Estimated by a model fitted to DFT

HfO2 (space group Pca21), cobalt interstitial next to a Mn_i interstitial by estimated HSE06 -> charge-conserving binding energy for Co_i(-1) + Mn_i(-2) → Co_i–Mn_i(-3) 0.45 eV
diamond cubic Si, nearest-neighbour configuration of a single Na interstitial and interstitial Li by ML-predicted HSE06 -> reaction energy gain for Li_i(+1) + Na_i(+1) + 2 e⁻ → Li_i–Na_i(0) 0 eV
wurtzite GaN (space group P63mc), Cd_Ga-Co_i pair by surrogate HSE06 -> binding energy of the pair in charge state 0 0.75 eV
4H-SiC, Br on Si's site next to a vacancy of C by estimated HSE06 -> neutral binding energy 3.78 eV
cubic In2O3, interstitial Cr beside Ge replacing an In atom by ML-HSE06 -> binding energy (positive if they attract) (Ge_In(+1) + Cr_i(0) → Ge_In–Cr_i(+1)) 0.43 eV
m-ZrO2, La-on-Zr substitution paired with K on the Zr sublattice at nearest-neighbour distance by ML-predicted HSE06 -> binding energy (positive if they attract) (between neutral defects) 0.96 eV
β-Ga2O3, nearest-neighbor pair of interstitial chlorine and a molybdenum atom occupying a gallium site by surrogate HSE06 -> binding energy (positive if they attract) (Mo_Ga(0) + Cl_i(-1) → Mo_Ga–Cl_i(-1)) 0.61 eV
wurtzite AlN, Sb on Al's site next to interstitial Fe by estimated HSE06 -> association energy for Sb_Al(-2) + Fe_i(0) → Sb_Al–Fe_i(-2) 1.15 eV
α-Al2O3, one F atom in an interstitial position and one N atom in place of a host O atom on neighbouring sites by ML-HSE06 -> pair binding energy at total charge +3 2.4 eV